Please note that all values here are machine-learned estimates of the indicated method's results, not actual calculations or measurements. Some random noise has been added.

Estimated hybrid DFT (HSE06) | Ca on Ge's site next to Sr on Ge's site in diamond-cubic Ge (Fd-3m) | E_b (neutral pair from neutral constituents, positive = bound) | 1.98 eV
Method: estimated hybrid DFT (HSE06); property: binding energy (positive if they attract) (between neutral defects); structure: the Ruᵢ–Znᵢ pair in zinc-blende indium(III) phosphide; value: about 0.73 eV.
The estimated hybrid DFT (HSE06) number for the E_bind (neutral defects, positive means attraction) of Ag on Ge's site next to Zr on Ge's site in zinc-blende SiGe (F-43m, an ordered alloy) is about 0.7 eV.
Applied to a layer of W (110) on a substrate of HfN (110) (rock salt structure) with 2.3e14 carbon atoms per square centimetre sandwiched between them (remark: not checked against measurements), estimated DFT (r2SCAN) gives the relaxed work of adhesion as 3.55 J/m^2.
Turning to a pair made of iron in an interstitial position and substitutional scandium in silicon-I, the estimated hybrid DFT (HSE06) pairing energy (energy cost of separating the pair) for neutral defects amounts to 1.9 eV.
In this work, the segregation energy (minimum dopant energy over interface sites minus its energy within the semiconductor) for one oxygen atom in an interstitial position sitting between the Sr film and the Si (100) surface (remark: an idealized interface) at the estimated DFT (r2SCAN) level is -2.47 eV.
Q: What is the estimated DFT (r2SCAN) segregation energy (energy change on moving the dopant from inside the semiconductor to its most stable interface site) for one vanadium atom in an interstitial position at the a-Si₀.₆Ca₀.₄O₁.₁₆N₀.₂₉/SiGe (100) interface (remark: an idealized interface; a learned potential made the glass)? A: about -1.48 eV.
For the C-Cu pair (C_O–Cuᵢ) in baddeleyite (ZrO₂), the pair binding energy (energy cost of separating the pair) for neutral pair from neutral constituents at the estimated hybrid DFT (HSE06) level of theory is 3.7 eV.
When a film of Au (111) on OsO₂ (110) (rutile structure) with 4.3 titanium atoms per square nanometre at the interface (remark: not checked against measurements) is treated with estimated DFT (r2SCAN), the film-substrate work of separation (including relaxation, with the impurity remaining on the surface where it is more stable) is 1.3 J/m^2.
Next is a Sb–Ba defect pair (Sb_Hf–Ba_Zr) in ZrHfO4 (No. 7, an ordered alloy), where estimated hybrid DFT (HSE06) puts the binding energy (positive if they attract) (between neutral defects) at 4.6 eV.
With the estimated DFT (r2SCAN) functional, the separation energy per unit area (after relaxation, impurity kept on the side that minimizes the energy) for Si-terminated La₂SiO₅ (010) (X1 oxyorthosilicate structure) covered first with an amount of carbon equivalent to 0.80 ML and then with Rh (111) (remark: not checked against measurements) works out to 0.4 J/m^2.
